Output of a DFT surrogate for possibly hypothetical materials:

With an ML model of a dielectric-dependent hybrid + spin-orbit coupling, we obtain for the KTaxSb1−xO3 (x = 0.5)/KTaO3 interface on La0.5Y0.5ScO3(001) (remark: this method failed a lab check) an electron barrier from the first layer into the second of -0.81 eV. With ML-DFT-r2SCAN, we obtain for a-SiO2/(B,Sc)O_x/a-HfO2 (interlayer with B:Sc = 50:50 and 3.6×10¹⁴ cations cm⁻²) (remark: a learned potential made the glass; this method failed a lab check; the HfO2 is largely crystalline) a threshold shift of -0.173 V. Calculations on amorphous gold-sulfur (13 at.% Au and 87 at.% S) with ML-r2SCAN+rVV10 (remark: a learned potential made the glass) yield a Young's modulus of 13.9 GPa. With ML-DFT-HSE06, we obtain for the (100) surface of Sn2P2Se6 (P21/c) (from the bulk band edges) an ionization potential of 5.73 eV.